Surrogate-model predictions

a Nd (0001) (P6_3/mmc)/Zr (10-11) (P6_3/mmc) junction was studied in ML-predicted r2SCAN+rVV10, where its work of separation equals 2.61 J/m².